formula & symmetry & case & method & remark & ε(0/+1) − E$_v$ [eV] \\
\hline
zinc selenide & R3m, rhombohedral & Zn$_{\mathrm{i}}$ center & ML-DD-RSH-CAM & further charges may be stable & 2.5 \\
Cd2SnSiAs4 & I-4 & Sb on Sn's site & ML-r²SCAN+rVV10 with HSE06 band edges & further charges may be stable & 0.9 \\
iridium(III) sulfide & Pbcn, orthorhombic & Cl$_{\mathrm{S}}$ center & ML-r²SCAN with HSE06 band edges & further charges may be stable & 1.6 \\
NaLi15O8 & R3m & Na on O's site & ML-r²SCAN with HSE06 band edges & further charges may be stable & 4.4 \\
Ca$_4$P$_6$O$_{19}$ & P$\bar{1}$, triclinic & N$_{\mathrm{O}}$ center & ML-r²SCAN with HSE06 band edges & further charges may be stable & 0.4 \\
La$_3$ScN$_4$ & Pmn2$_1$, orthorhombic & Mn$_{\mathrm{La}}$ center & ML-r²SCAN with HSE06 band edges & further charges may be stable & 1.0 \\
Ca4Nb2O9 & P21/c & Br on O's site & ML-DFT-HSE06 & further charges may be stable & 4.3 \\
Ba$_2$CaAs$_4$ & Fdd2, orthorhombic & Te$_{\mathrm{As}}$ center & ML-r²SCAN+rVV10 with HSE06 band edges & further charges may be stable & 0.6 \\
Y$_2$TiO$_5$ & Pnma, orthorhombic & Ti$_{\mathrm{i}}$ center & ML-r²SCAN with HSE06 band edges & further charges may be stable & 4.6 \\
ZrSn7O16 & Immm & F on O's site & ML-r²SCAN with HSE06 band edges & further charges may be stable & 3.1 \\
LiMg$_2$C$_3$H & P4/mbm, tetragonal & Va$_{\mathrm{C}}$ center & ML-DFT-HSE06 & further charges may be stable & 1.2 \\
Li$_4$Nb$_2$TlPO$_{10}$ & Pna2$_1$, orthorhombic & Va$_{\mathrm{O}}$ center & ML-r²SCAN with HSE06 band edges & further charges may be stable & 3.4 \\
Li2PrAlZn4Si6S8 & P21/c & Pu on Al's site & ML-DFT-HSE06 & further charges may be stable; 4f levels left out & 0.0 \\
Li$_7$TaO$_6$ & R3, rhombohedral & Tb$_{\mathrm{Li}}$ center & ML-DFT-HSE06 & further charges may be stable; 4f levels left out & 5.2 \\
alpha-hafnium tungstate & - & F$_{\mathrm{O}}$ center & ML-DFT-HSE06 & further charges may be stable & 4.1 \\
rubidium dimolybdate & P$\bar{1}$, triclinic & Va$_{\mathrm{O}}$ center & ML-DFT-HSE06 & further charges may be stable & 4.1 \\